Surrogate-model predictions

Sn on Si's site next to a vacancy of C in 3C-SiC was studied in estimated HSE06 (remark: shallow levels aren't counted), where its +2/+1 level, VBM-referenced equals 1.51 eV.